Machine-learning estimates, not calculations

c-boron nitride, pair made of substitutional Al on the B site and substitutional Se on the N site by ML-predicted hybrid DFT (HSE06) => binding energy (positive if they attract) (Al_B(0) + Se_N(-1) → Al_B–Se_N(-1)) 0.31 eV
cubic Sc2O3 in Ia-3, Br on O's site next to C on Sc's site by ML-estimated hybrid DFT (HSE06) => binding energy (positive if they attract) (between neutral defects) 3.44 eV
α-gallium nitride, pair made of substitutional Ta on the Ga site and substitutional Zn on the Ga site by estimated hybrid DFT (HSE06) => binding energy (positive if they attract) (Fermi level at mid-gap) 1.08 eV
silicon-I, pair made of Cl at an interstitial site and Li at an interstitial site by ML-hybrid DFT (HSE06) => binding energy (positive if they attract) (Cl_i(0) + Li_i(+1) → Cl_i–Li_i(+1)) 0.36 eV
C (carbon) in Fd-3m, no. 227, Ga–vacancy pair by ML-estimated hybrid DFT (HSE06) => binding energy (positive if they attract) (between neutral defects) 7.66 eV
wurtzite aluminum nitride in P6_3mc, no. 186, pair made of Fe at an interstitial site and O at an interstitial site by ML-predicted hybrid DFT (HSE06) => binding energy (positive if they attract) (Fe_i(0) + O_i(-2) → Fe_i–O_i(-2)) 0.53 eV
θ-alumina, pair made of substitutional Ba on the Al site and substitutional Nb on the Al site by estimated hybrid DFT (HSE06) => binding energy (positive if they attract) (Ba_Al(0) + Nb_Al(+2) → Ba_Al–Nb_Al(+2)) 0.45 eV
monoclinic ZrO2 in P21/c, Cd on Zr's site next to interstitial Zr by ML-estimated hybrid DFT (HSE06) => binding energy (positive if they attract) (Fermi level at the conduction band's bottom) 0.55 eV
low quartz (silica), pair made of Be at an interstitial site and F at an interstitial site by estimated hybrid DFT (HSE06) => binding energy (positive if they attract) (Be_i(+2) + F_i(-1) → Be_i–F_i(+1)) 3.1 eV
3C-silicon carbide, pair made of H at an interstitial site and Ni at an interstitial site by ML-hybrid DFT (HSE06) => binding energy (positive if they attract) (H_i(+1) + Ni_i(+1) → H_i–Ni_i(+2)) -0.21 eV
zinc-blende gallium arsenide in F-43m, no. 216, pair made of a vacancy on the As sublattice and Li at an interstitial site by ML-hybrid DFT (HSE06) => binding energy (positive if they attract) (Fermi level at the valence band's top) 0.11 eV
c-indium oxide, pair made of Cl at an interstitial site and N at an interstitial site by ML-predicted hybrid DFT (HSE06) => binding energy (positive if they attract) (Cl_i(+1) + N_i(+1) → Cl_i–N_i(+2)) 0.09 eV
rutile tin dioxide in P4_2/mnm, no. 136, pair made of substitutional K on the Sn site and substitutional La on the Sn site by ML-hybrid DFT (HSE06) => binding energy (positive if they attract) (Fermi level at the conduction band's bottom) -0.86 eV
rutile titanium dioxide, pair made of substitutional Sc on the Ti site and Cu at an interstitial site by ML-predicted hybrid DFT (HSE06) => binding energy (positive if they attract) (Sc_Ti(0) + Cu_i(+2) → Sc_Ti–Cu_i(+2)) 0.32 eV
HfO2 in Pca21, Lu on Hf's site next to interstitial Cu by estimated hybrid DFT (HSE06) => binding energy (positive if they attract) (Lu_Hf(-1) + Cu_i(+1) → Lu_Hf–Cu_i(0)) 0.31 eV
beta-silicon nitride in P6_3/m, no. 176, pair made of substitutional Cd on the Si site and substitutional Fe on the Si site by ML-hybrid DFT (HSE06) => binding energy (positive if they attract) (Cd_Si(0) + Fe_Si(+1) → Cd_Si–Fe_Si(+1)) 0.71 eV